Surrogate-model predictions

Task: estimate the estimated r²SCAN+rVV10 result for CsCl-type NdZn(110) on top of tetragonal copper indium diselenide (110) (remark: this method failed a lab check: work of separation).
Answer: separation work 1.71 J m-2

Q: What does estimated r²SCAN+rVV10 give for monoclinic niobium diarsenide (201̄) on top of rhombohedral nickel(II) sulfide (022̄1)?
A: The separation work is 1.32 J m-2.

Task: estimate the estimated r²SCAN+rVV10 result for cubic tantalum carbide (100) on top of skutterudite iridium triarsenide (110) (remark: this method failed a lab check: work of separation).
Answer: separation work 1.73 J m-2

Q: What does estimated r²SCAN+rVV10 give for cubic SrHg(100) on top of monoclinic cobalt monogermanide (001)?
A: The separation work is 2.28 J m-2.

Task: estimate the estimated r²SCAN+rVV10 result for orthorhombic chromium monoboride (010) on top of bcc niobium(100).
Answer: separation work 5.09 J m-2

Q: What does estimated r²SCAN+rVV10 give for cubic TmAu(110) on top of rhombohedral KDyS₂(0001) (remark: this method failed a lab check: work of separation)?
A: The separation work is 0.34 J m-2.

Q: What does estimated r²SCAN+rVV10 give for tetragonal zirconium silicon sulfide (001) on top of tetragonal TiGa₃(001)?
A: The separation work is 1.33 J m-2.

Task: estimate the estimated r²SCAN+rVV10 result for orthorhombic silicon diselenide (010) on top of orthorhombic strontium zirconate (010).
Answer: separation work 0.38 J m-2

Task: estimate the estimated r²SCAN+rVV10 result for Fm-3m Co(111) on Pnma BaBr2(001) (remark: this method failed a lab check: work of separation).
Answer: separation work 0.66 J m-2

Task: estimate the estimated r²SCAN+rVV10 result for rhombohedral lanthanum aluminate (101̄4) on top of cubic cesium hexachlorostannate (110).
Answer: separation work 0.26 J m-2

Q: What does estimated r²SCAN+rVV10 give for hexagonal zinc oxide (112̄0) on top of hexagonal potassium arsenide (0001)?
A: The separation work is 0.9 J m-2.

Q: What does estimated r²SCAN+rVV10 give for P4/mmm TiAlN2(001) [rock salt (100)] on P6/mmm YCu5(10-10)?
A: The separation work is 2.19 J m-2.